Estimated by a model fitted to DFT

Calculations on the aluminum–cobalt complex (Al_Hf–Co_i) in monoclinic HfO2 (space group P2_1/c, monoclinic) with surrogate HSE06 yield a complex binding energy ((Al_Hf–Co_i)^{0} from Al_Hf^{-} + Co_i^{+}, energy cost of separating the pair) of 0.93 eV.
With ML-estimated HSE06, we obtain for the molybdenum–zirconium complex (Mo_Ga–Zr_Ga) in β-Ga2O3 a complex binding energy (neutral pair from neutral constituents, energy cost of separating the pair) of 0.08 eV.
Calculations on the arsenic–magnesium complex (As_C–Mg_Si) in 4H-SiC (space group P6_3mc, hexagonal) with ML-estimated HSE06 (remark: shallow levels aren't counted) yield a (+/0) level relative to the valence band maximum of 0.51 eV.
With ML-predicted HSE06, we obtain for the cadmium–phosphorus complex (Cd_Si–P_Si) in alpha-quartz SiO2 a complex binding energy ((Cd_Si–P_Si)^{0} from Cd_Si^{-} + P_Si^{+}, energy cost of separating the pair) of 1.67 eV.
Calculations on the hafnium–vacancy complex (Hf_Ga–V_Ga) in wurtzite GaN (space group P6_3mc, hexagonal) with ML-predicted HSE06 (remark: shallow levels aren't counted) yield a (+/0) level's depth below the conduction band minimum of 2.41 eV.
With surrogate HSE06, we obtain for Y on La's site next to Zr on La's site in rhombohedral LaAlO3 (space group R-3c) a complex binding energy ((Y_La–Zr_La)^{+} from Y_La^{0} + Zr_La^{+}, energy cost of separating the pair) of 0.09 eV.
Calculations on the lanthanum–oxygen complex (La_Hf–O_i) in HfZrO4 (hafnium zirconium oxide) (space group Pc, monoclinic) (modeled as an ordered alloy) with ML-estimated HSE06 yield a complex binding energy ((La_Hf–O_i)^{-} from La_Hf^{-} + O_i^{0}, energy cost of separating the pair) of 0.45 eV.
Calculations on migration of the zirconium interstitial in zinc blende ZnTe (space group F-43m, cubic) (q = +2) with ML-estimated HSE06 yield a migration barrier of 1.32 eV.
Calculations on Zr migration by the interstitial mechanism in BeO (space group P63mc) (wurtzite, charge +4) with ML-r2SCAN yield a migration barrier of 2.58 eV.
Calculations on C on O's site next to Sr on Ge's site in α-quartz GeO2 (space group P3121) with surrogate HSE06 yield a complex binding energy ((C_O–Sr_Ge)^{+} from C_O^{2+} + Sr_Ge^{-}, energy cost of separating the pair) of 4.99 eV.
Calculations on the iron–antimony complex (Fe_Al–Sb_Al) in α-Al2O3 (space group R-3c, rhombohedral) with surrogate HSE06 yield a complex binding energy ((Fe_Al–Sb_Al)^{2-} from Fe_Al^{-} + Sb_Al^{-}, energy cost of separating the pair) of 0.22 eV.
With ML-estimated r2SCAN, we obtain for migration of the gallium interstitial in orthorhombic Si2N2O (space group Cmc2_1, orthorhombic) (q = -1) a migration barrier of 0.77 eV.